ML estimates for known or invented materials

compound	symmetry	functional	hole effective mass mp* [m0]
C8H16B2HfN4	Ccce	ML-r2SCAN+rVV10	2.56
InN5Zr3	Cm	ML-r2SCAN	1.18
Gd2O8TaW	C2/m	ML-r2SCAN	7.7
Li2RaI4	C2/m	ML-r2SCAN+rVV10	1.43